# ML estimates for materials that may not exist (not calculations)

| Crystal | Symmetry | System | Functional | Remark | Result |
|---|---|---|---|---|---|
| Nb2NaCs10O4F10 | P3221 | - | ML-DFT-r2SCAN | - | estimated energy gap 0.17 eV |
| ZnGe(PO4)2 | C2/m | (001) surface, from the bulk band edges | ML-DFT-r2SCAN | - | VBM depth below vacuum 6.93 eV |
| ZrGe2O6 | Pnnm | temperature: 300 | ML-DFT-r2SCAN | - | Tr(κ_L)/3 of the isotopically pure material at 300 K (BTE, r2SCAN functional) 11.9 W/mK |
| RhAuSe2 | R-3m | - | ML-DFT-r2SCAN | - | hole effective mass 0.88 m_0 |
| LuSiBO5 | P21/c | - | ML-HSE06 with spin-orbit coupling where it matters, over all directions | - | electron band mass 0.57 m_0 |
| RuTi3Zr2 | Fmmm | - | ML-DFT-r2SCAN | - | intrinsic resistivity at 300 K 82 μΩ-cm |
| RbNbOI4 | C2 | - | ML-r²SCAN+rVV10 | - | electron band mass 1.61 m_0 |
| AgNa2PS4 | Pmn21 | - | ML-DFT-r2SCAN | - | electron band mass 0.68 m_0 |
| monolayer HfS2 contacted by RuAl(110) | - | - | ML-r²SCAN+rVV10 with HSE06 band edges | this method failed a lab check | n-type Schottky barrier 0.46 eV |
| hexagonal Hf5Ge3(10-10)/trigonal BaMg2P2(0001) | - | - | ML-r²SCAN+rVV10 | this method failed a lab check | work of interfacial separation 1.97 J/m² |
| Al0.4375Ga0.5625P0.6875Sb0.3125/AlAs1−xPx (x = 0.3125), (110) orientation, at the in-plane lattice constant of Ge | - | - | ML-HSE06 + SOC | this method failed a lab check | valence band lineup (Al0.4375Ga0.5625P0.6875Sb0.3125 measured from AlAs0.6875P0.3125) 0.68 eV |
| SbTi4N5 | I4/m | (310) surface | ML-DFT (LDA) | - | specific surface energy 0.92 J/m² |
| AlCu | C2/m | neutral missing Al atom (v_Al), Al-rich chemical potentials | ML-DFT-r2SCAN | - | ΔE_f 1.29 eV |
| Hf2Sc4PbO12 | P63mc | - | ML-DFT-HSE06 | - | estimated energy gap 3.51 eV |
| Ge4SeS3 | P-1 | In atom occupying a S lattice site (In_S) | an ML model of the study of a defect (r²SCAN+rVV10, against HSE06's band edges) | further charges may be stable | formation energy of the defect with the Fermi level at mid-gap, under growth conditions that favour it 2.02 eV |
| film of amorphous Tm2O3 on Ge | - | - | ML-r²SCAN with hybrid band edges | a learned potential made the glass; this method failed a lab check; 4f levels left out | conduction band offset (barrier for electrons) 2.61 eV |
| ZrZnN2 | I-42d | interstitial N | ML-r²SCAN with HSE06 band edges | further charges may be stable | (0/+) CTL above the VBM 1.22 eV |
| Ni3Ga on InAlAs2(001) | - | - | ML-r²SCAN with HSE06 band edges | this method failed a lab check | n-type Schottky barrier 0.62 eV |
| amorphous Fe-Ta-P alloy (35 at.% Ta and 15 at.% P, balance Fe) | - | - | ML-DFT-r2SCAN | a learned potential made the glass | density 11.58 g/cc |
| Sn4CaTe5 | C2/m | - | ML-r²SCAN and r²SCAN+rVV10 | - | static relative permittivity 177 |
| Si0.65625Ge0.3125Sn0.03125/Al0.9375Ga0.0625As0.5Sb0.5 on Ge(110) | - | - | ML-HSE06 + SOC | this method failed a lab check | valence band lineup (Si0.65625Ge0.3125Sn0.03125 measured from Al0.9375Ga0.0625As0.5Sb0.5) -0.05 eV |
| a-IGTO (Sn:Ga:In = 47:40:13) | - | - | ML-r²SCAN+rVV10 | a learned potential made the glass | elastic modulus 127 GPa |
| amorphous Ge47Al42Y11 oxide | - | - | ML-DFT-r2SCAN | a learned potential made the glass | per-atom formation energy -2.67 eV atom⁻¹ |
| GaInCuAgS4 | C2/m | - | ML-DFT-r2SCAN | - | r2SCAN electronic dielectric constant 7.79 |